Estimates, from a fitted model

# ML-estimated band gap E_g [eV]
Sr2Ni0.43Zn0.57TeO6 = 3.9
Ag2BaCu2O4 = 1.4
Ag0.65Sb0.009Bi0.441I2 = 1.6
S2Tb = 1.9
BaSbO2F = 3.5
BiP3(BaO4)3 = 4.0
GeP2S9 = 2.7
ZnIn2Se3O = 1.9
LiMgP0.78V0.22O4 (Pnma, orthorhombic) = 3.9
In2HgTe3Se = 1.0
CsLi2H3O3 = 5.8
VSn0.9Ge0.1Ir = 0.8
Sr3K2V4O14 = 3.1
Bi1.6Sb0.4Au3S6 = 1.1
PrCeI4 = 1.7
Na2CoP2H6O8 = 4.1
Na3BiNb2O8 = 3.3
Li8Zr0.95Hf0.05O6 (R-3) = 5.8
Hg(HO)2 = 3.6
Sr2Ge3Se3 = 1.1
Li2MgSn3S7.25O0.75 = 2.2
BaZrSe3 (barium zirconium selenide) = 1.1
Sr3N2 = 1.0
CMgO2 = 5.3
Al2(CN2)3 = 4.7
Co5(Sb7O13)2 = 2.4
NaAlS2 = 4.3
Ag0.675Ga0.62Ge0.073Sn0.292S2 = 2.4
CoH2O11PSi3 = 4.0
Sr3SbFeO3 = 0.63
HgPbO3 = 1.6
Al0.49Sb1.51Te0.15 = 0.71